# ML estimates for known or invented materials

CaV4O10 (Pmm2) by ML-r2SCAN+U and HSE06 => thin-film piezo coefficient e31f (max.) 0.30 C/m2
Gd₅Si₂AgS₁₁ (No. 150) by ML-r2SCAN meta-GGA => thin-film piezo coefficient e31f (max.) 0.9 C/m2
OSnAsP (No. 9) by ML-r2SCAN meta-GGA => thin-film piezo coefficient e31f (max.) 0.5 C/m2
CuInPSe4 (I-4) by ML-r2SCAN+rVV10 and r2SCAN => thin-film piezo coefficient e31f (max.) 0.25 C/m2